# Surrogate-model predictions for known or invented materials (not simulated directly)

[ML-r2SCAN] Mn1 S1 Sb1 [P213, cubic], (2 1 0) facet, from the bulk band edges: IP = 5.03 eV
[ML-HSE06] Sc(SO3)H [P-1], (010) surface, from the bulk band edges: IP = 7.26 eV
[ML-HSE06] K1 Te2 Tm1 [R-3m, rhombohedral], (11-26) facet, from the bulk band edges (remark: 4f levels left out): IP = 4.70 eV
[ML-HSE06] cubic zirconium diphosphate [Pa-3, cubic], (1 0 0) facet, from the bulk band edges: IP = 10.79 eV
[ML-r2SCAN+rVV10] Ca5 Ga2 Se6 [Pbam, orthorhombic], (1 0 0) facet, from the bulk band edges: IP = 3.76 eV
[ML-r2SCAN] Ag1 La1 Sr1 Te3 [R3m, rhombohedral], (10-10) facet, from the bulk band edges: IP = 5.05 eV
[ML-r2SCAN] La2S3O12 [P-421m], (001) surface, from the bulk band edges: IP = 8.27 eV
[ML-HSE06] Ba3 P4 [Fdd2, orthorhombic], (0 1 0) facet, from the bulk band edges: IP = 3.19 eV